None of the values below was calculated or measured; each is a machine-learned estimate of what the named method would yield. Some random noise has been added.

Method: estimated HSE06; property: E_bind (energy cost of separating the pair) for neutral defects; structure: Sb on Hf's site next to interstitial O in HfSiO4 (I41/amd); value: 3.3 eV.
When a pair of adjacent defects in single-layer MoSe2 comprising As substituting for Se and La substituting for Mo is treated with estimated HSE06, the defect-pair binding energy (all species neutral, positive for attraction) is about 0.58 eV.
Going by estimated HSE06, the binding energy (energy released on pairing) for neutral pair from neutral constituents for the molybdenum-cobalt pair (Mo_In–Co_i) in bixbyite In2O3 (Ia-3) should be about 0.16 eV.
In the case of N_i–Pd_Zr in monoclinic ZrO2 (P21/c), the binding energy (positive if they attract) (between neutral defects) from estimated HSE06 is 2.1 eV.
The predicted binding energy Eb for neutral defects (positive if bound) for Au in an interstitial position paired with a Nb dopant on a Cu site (Au_{i}–Nb_{Cu}) in cuprite Cu2O, using estimated HSE06, is about 3.0 eV.
In the case of the Zr-Se pair (Zr(Ti)–Se(O)) in antiferrodistortive strontium titanate, the binding energy (positive if they attract) (between neutral defects) from estimated HSE06 is about -0.04 eV.
Modelling a pair made of a Pt atom occupying a Ga lattice site and a Mn interstitial in InGaZnO₄ (P2/m, long-range-ordered alloy) with estimated HSE06, one finds that the binding energy (positive if they attract) (between neutral defects) is 1.7 eV.
This section concerns F in an interstitial position adjacent to F in an interstitial position (F_i–F_i) in cuprite cuprous oxide, whose association energy (energy released on pairing) for neutral pair from neutral constituents in estimated HSE06 is about 1.7 eV.
According to estimated HSE06, the neutral-state binding energy for a complex of the vanadium adatom and one S atom adsorbed on the sheet at nearest-neighbour separation in single-layer MoTe2 equals 1.45 eV.
System: a bromine–boron defect pair (Br_Te–B_i) in cubic CdTe; functional: estimated HSE06; binding energy for neutral pair from neutral constituents (positive means attraction): 1.0 eV.
Note on an oxygen vacancy paired with a ruthenium interstitial defect in tetragonal SrTiO3: binding energy (positive = bound) for neutral pair from neutral constituents with estimated HSE06 is 1.9 eV.
Within the estimated HSE06 approximation, the binding energy E<sub>b</sub> (energy released on pairing) for neutral pair from neutral constituents for a complex of a cadmium substitutional on gallium and a tungsten substitutional on gallium (Cd<sub>Ga</sub>–W<sub>Ga</sub>) in monoclinic gallium(III) oxide takes the value 1.9 eV.
For the pair binding energy (> 0 is attractive) for neutral pair from neutral constituents of the Ag_i–Cl_i pair in θ-aluminium oxide (C2/m, monoclinic), estimated HSE06 yields about 4.6 eV.
With estimated HSE06, the E$_{bind}$ for neutral defects (energy released on pairing) for the H$_{O}$-C$_{i}$ associate in wurtzite BeO is 2.19 eV.
Estimated HSE06 | a magnesium vacancy next to substitutional cobalt on the magnesium site (VMg–CoMg) in MgO (Fm$\bar{3}$m) | pair binding energy for neutral pair from neutral constituents (energy cost of separating the pair) | 4.0 eV
The estimated HSE06 pair binding energy (neutral charge states, negative if unbound) for single-layer MoSe2 containing Si at a site normally held by Se and one Sc atom adsorbed on the sheet as nearest neighbours is 2.30 eV.
If you need the Eb (neutral defects, energy cost of separating the pair) for a nearest-neighbor Mn_Sn–Ta_i pair in rutile SnO2 (P42/mnm), estimated HSE06 gives 4.1 eV.
